## K2Co3Se4 (space group Fmmm), neutral K vacancy, K-rich
ML-r²SCAN+rVV10 results
defect formation energy: 2.5 eV

## FeTi2O2(AsO4)2 (space group P2_1/c, no. 14), neutral Fe vacancy, Fe-rich
ML-r²SCAN+U results
defect formation energy: 2.7 eV

## Mg2Be3Re5N15 (space group I41/a), neutral Be vacancy, Be-rich
ML-DFT-r2SCAN results
defect formation energy: 5.1 eV

## LiZrTe2 (space group P-3m1, no. 164), neutral Zr vacancy, Zr-rich
ML-DFT-r2SCAN results
defect formation energy: 1.4 eV